| crystal | symmetry | functional | r²SCAN energy gap with spin-orbit interaction [eV] |
|---|---|---|---|
| monoclinic NaSr3BiO6 | No. 15 | ML-r2SCAN+SOC | 2.61 |
| tetragonal KTlRe2O8 | No. 82 | ML-r2SCAN+SOC | 3.45 |